RuSr₂O₃ (Immm)
functional: ML-r2SCAN meta-GGA
solar absorptance of an opaque sample: 65.1 %

Ag₄FrCl₇ (Immm)
functional: ML-r²SCAN+rVV10
solar absorptance of an opaque sample: 66.0 %

Au₃Zr₂La (P4/mmm)
functional: ML-r2SCAN meta-GGA
solar absorptance of an opaque sample: 40.6 %

GaSr (Pm3̄m)
functional: ML-r2SCAN meta-GGA
solar absorptance of an opaque sample: 32.4 %

Sr2Y4Sb3Ge2 (I4/mmm)
functional: ML-r²SCAN+rVV10
solar absorptance of an opaque sample: 61.6 %

SrSc2Ga3 (P4/mmm)
functional: ML-r2SCAN meta-GGA
solar absorptance of an opaque sample: 42.0 %

Mn₂ScSb (P3̄)
functional: ML-r2SCAN meta-GGA
solar absorptance of an opaque sample: 49.4 %

Ru₄MnGe₃ (I4/mmm)
functional: ML-r2SCAN meta-GGA
solar absorptance of an opaque sample: 47.9 %

Ba₃Ca₃Te₈Mo₂ (I4/mmm)
functional: ML-r²SCAN+rVV10
solar absorptance of an opaque sample: 74.3 %

Cu₂Au₄Sc₃ (C2/m)
functional: ML-r2SCAN meta-GGA
solar absorptance of an opaque sample: 42.0 %

Ca5SF2 (Cm)
functional: ML-r2SCAN meta-GGA
solar absorptance of an opaque sample: 51.5 %

Ir₂RhMgY₃Si₂ (P2₁/c)
functional: ML-r2SCAN meta-GGA
solar absorptance of an opaque sample: 45.9 %